Properties predicted by machine learning for real and hypothetical materials (not first-principles results)

Cu (111) bonded to MgF2 (100) / ML-r2SCAN+rVV10 (remark: this method failed a lab check) / work of separation: 0.34 J/m²
CoAl (110) bonded to N-terminated tungsten carbide-structured TaN (10−12) / ML-r2SCAN+rVV10 (remark: this method failed a lab check) / work of separation: 2.50 J/m²
Pb (111) bonded to Mo-terminated Mo2B (001) / ML-r2SCAN+rVV10 (remark: this method failed a lab check) / work of separation: 2.60 J/m²
Au (001) bonded to TiO2-terminated SrTiO3 (001) / ML-r2SCAN+rVV10 (remark: this method failed a lab check) / work of separation: 0.93 J/m²